Machine-learning estimates.

orthorhombic C$_{5}$Hf (Cmcm)
functional: ML-r2SCAN+rVV10
interband ε2 (0.75 eV): 24

orthorhombic AgAu$_{2}$Zr$_{6}$ (Fmmm)
functional: ML-r2SCAN
interband ε2 (0.75 eV): 50

orthorhombic IrPdRhTi (Pmmm)
functional: ML-r2SCAN
interband ε2 (0.75 eV): 34

trigonal Ag$_{2}$Au$_{2}$Sn$_{4}$Sr$_{3}$ (P$\bar{3}$m1)
functional: ML-r2SCAN
interband ε2 (0.75 eV): 24